Throughout this document, values are a machine-learned model's estimates of what the named functional would produce, not calculations or measurements. Some random noise has been added.

With exchange and correlation described by surrogate HSE06, the total binding energy (fully separated minus clustered, neutral charge states throughout) for the ZnBe3V complex in silicon is 6.08 eV.
Modelling the defect in Ge (Fd-3m) made by adding an extra S atom between lattice sites to the vacancy-dopant cluster SbV with surrogate HSE06, one finds that the interstitial trapping energy (energy before capture minus energy after, neutral charge states throughout) is 2.77 eV.
Our surrogate r2SCAN estimate of the relaxed work of separation (impurity left on the energetically preferred surface) for the W(110)/aluminium diboride-type ScB2(10-11) boundary decorated with Cl at a coverage of 0.92 ML (remark: not checked against measurements) is 2.2 J/m².
Using surrogate r2SCAN, we find that the dopant segregation energy for the IrSn (relaxed from COD 1522618)/Si(001) heterointerface hosting one Al atom in an interstitial position (remark: an idealized interface) is -2.8 eV.
Checked the surrogate r2SCAN segregation energy (energy change on moving the dopant from inside the semiconductor to its most stable interface site) for As at a site normally held by Si at the junction of Nb3Rh (relaxed from COD 1538197) and Si(110) (remark: an idealized interface) and got about -0.54 eV.
Here the interface segregation energy for interstitial Cu at the interface that Si(110) forms with GdSi2 (remark: an idealized interface) is given by surrogate r2SCAN as about -1.7 eV.
For a pair of adjacent defects in MgO (Fm-3m) comprising the Pt_Mg substitutional defect and Au at an interstitial site, the binding energy (neutral pair relative to its separate neutral parts, positive if bound) at the surrogate HSE06 level of theory is 6.1 eV.
The surrogate r2SCAN number for the segregation energy (final minus initial energy as the dopant leaves the semiconductor interior for the best interface site) of the In-on-Ge substitution at the Ge(001) face beneath a layer of LaSi2 (ThSi2 type) (remark: an idealized interface) is -1.2 eV.
